Surrogate-model predictions

{"compound": "B2 VTc(111)/tetragonal TiGa3(112) interface", "method": "estimated r²SCAN+rVV10", "interfacial work of separation [J/m^2]": 4.1}
{"compound": "tetragonal TiAl3(101)/orthorhombic CaH2(100) interface", "method": "estimated r²SCAN+rVV10", "remark": "this method failed a lab check: work of separation", "interfacial work of separation [J/m^2]": 1.67}
{"compound": "tetragonal Pb2ZrTiO6(110) [perovskite (100)]/trigonal SrMg2Sb2(0001) interface", "method": "estimated r²SCAN+rVV10", "interfacial work of separation [J/m^2]": 1.34}
{"compound": "rhombohedral LiPb(11-20)/delafossite PtCoO2(0001) interface", "method": "estimated r²SCAN+rVV10", "interfacial work of separation [J/m^2]": 3.68}
{"compound": "hexagonal NdGa2(10-12)/cubic TiRu(100) interface", "method": "estimated r²SCAN+rVV10", "interfacial work of separation [J/m^2]": 3.98}
{"compound": "Fm-3m Ag(110) on R-3m GeSb2Te4(0001)", "method": "estimated r²SCAN+rVV10", "remark": "this method failed a lab check: work of separation", "interfacial work of separation [J/m^2]": 0.88}
{"compound": "I4/mcm Hf2Si(101) on P-3m1 SrZn2As2(10-11)", "method": "estimated r²SCAN+rVV10", "remark": "this method failed a lab check: work of separation", "interfacial work of separation [J/m^2]": 1.6}
{"compound": "AlB2-type YSi2(10-10)/cubic Rb2SnCl6(110) interface", "method": "estimated r²SCAN+rVV10", "remark": "this method failed a lab check: work of separation", "interfacial work of separation [J/m^2]": 0.28}
{"compound": "rock-salt LiI(100)/cubic OsSi(100) interface", "method": "estimated r²SCAN+rVV10", "interfacial work of separation [J/m^2]": 1}
{"compound": "cubic HoTl(111)/fcc Pt(100) interface", "method": "estimated r²SCAN+rVV10", "interfacial work of separation [J/m^2]": 4.61}
{"compound": "hexagonal InN(10-10)/tetragonal RbAgO(110) interface", "method": "estimated r²SCAN+rVV10", "interfacial work of separation [J/m^2]": 0.85}
{"compound": "tetragonal Ta3B2(110)/MAX-phase Ti2AlN(0001) interface", "method": "estimated r²SCAN+rVV10", "interfacial work of separation [J/m^2]": 5.3}
{"compound": "bcc Ra(100)/tetragonal Nb5Si3(100) interface", "method": "estimated r²SCAN+rVV10", "interfacial work of separation [J/m^2]": 1.61}
{"compound": "orthorhombic Ca2Si(001)/rhombohedral B(01-12) interface", "method": "estimated r²SCAN+rVV10", "interfacial work of separation [J/m^2]": 2.31}
{"compound": "tetragonal MnGa(001)/cubic YIr2(111) interface", "method": "estimated r²SCAN+rVV10", "interfacial work of separation [J/m^2]": 3.66}
{"compound": "monoclinic TiO(001)/hcp Os(0001) interface", "method": "estimated r²SCAN+rVV10", "interfacial work of separation [J/m^2]": 3.53}